Estimated by a model fitted to DFT

With surrogate r²SCAN+rVV10, we obtain for rhombohedral PdCoO2(0001) with an α-Al(110) overlayer a work of separation of 4.94 J/m².

Calculations on Al(111) on NbB(111) (CrB type) with surrogate r²SCAN+rVV10 (remark: this method has passed no lab check, and failed one on pairs that react) yield a work of separation of 3.26 J/m².

Calculations on monoclinic Cu2GeS3(010) with an orthorhombic ZrGe2(010) overlayer with surrogate r²SCAN+rVV10 (remark: this method failed a lab check: work of separation) yield a work of separation of 1.83 J/m².

With surrogate r²SCAN+rVV10, we obtain for orthorhombic V2MoO8(010) with an anti-ThCr2Si2-type La2BiO2(103) overlayer (remark: this method failed a lab check: work of separation) a work of separation of 1.94 J/m².